Estimated by a model fitted to DFT

compound	space group	case	functional	result
ZB gallium(III) arsenide	-	B–Cl complex (B(Ga)–Cl(As))	surrogate HSE	E_b (positive = bound) for (B(Ga)–Cl(As))^•• formed from B(Ga)^× + Cl(As)^•• 0.05 eV
3C-silicon carbide	-	B–F complex (B(Si)–F(C))	ML-HSE	E_b (positive = bound) for (B(Si)–F(C))^• formed from B(Si)′ + F(C)^•• 2.51 eV
bixbyite In2O3	Ia-3	Lu on In's site next to interstitial Fe	ML-HSE	E_b (positive = bound) for E_F at the CBM 0.05 eV
β-silicon nitride	No. 176	C–K complex (C(N)–K(i))	estimated HSE	E_b (positive = bound) for (C(N)–K(i))^•• formed from C(N)^• + K(i)^• -0.51 eV